These calculated values have been blurred a little, so none is exact

Within approximate HSE06, substitutional Li on the Al site and Hf substituting for Al side by side in wurtzite AlN is found to have a E_B (neutral) of 4.88 eV.

The 1NN complex of substitutional N on the O site with the Ca_Zr substitutional defect in monoclinic ZrO2 was studied in approximate HSE06 (remark: Ca_Zr–N_O(-1) has rearranged away from the named sites; the host may rearrange around Ca_Zr–N_O(-1)), where its ε(-1/-3) referenced to the valence band edge equals 2.19 eV.